Estimates, from a fitted model

Columns: ML-estimated bandgap [eV]; ML-estimated Debye temperature [K]; ML-estimated average volume per atom [Å³/atom]; ML-estimated bulk modulus [GPa]; ML-estimated highest zone-centre phonon frequency [cm⁻¹]
P0.97As0.03, 0.49 303 20.3 24.2 500
LiFeSeF (space group P4/nmm), 1.96 302 14.99 54 460
Tl2GeTe2.76Se0.24, 0.54 117 32.3 20.0 240
TaCu2N3, 1.33 337 11.91 137 790
SrZnSnS4, 2.86 257 25.0 37.6 390
Nd4Te3O4, 1.61 248 21.9 76 430
tetragonal BaZn2Be2Te5 (space group I-4m2), 2.18 226 27.3 42.9 450
BaTeS3, 2.22 205 28.4 28.3 370
Er0.13S0.27Sb1.87Se2.73, 1.08 181 26.9 32.4 250
Zn3Bi2O6, 2.52 282 14.49 76 660
RbI3, 1.69 91.2 45.6 6.3 170
Al0.85Ga0.15HO2, 7.24 879 7.52 145 2000
C20H6F12Ag2S2, 2.56 203 12.14 12.2 2800
Mo0.92W0.08S2, 1.92 304 17.67 54 470
CsSnCl0.1Br2.9, 1.86 138 38.6 17.5 110
KAg2BiS3, 1.55 172 24.5 29.6 310
Cs2SCl6, 2.74 149 29.6 13.3 380
Sr3LaTa3S12, 1.62 259 23.2 54 430
CdAl2S3.2Se0.8, 3.63 292 23.1 46.1 450
Br4GaLi, 4.86 154 29.5 13.9 360
SrCoSF, 1.16 319 16.79 71 370
AlH7Ir3S2, 2.54 281 10.72 76 1900
Pt0.5Zn0.5I2, 1.83 123 34.8 17.5 220
Cd0.9Ni0.1CO3, 4.45 397 11.23 105 1500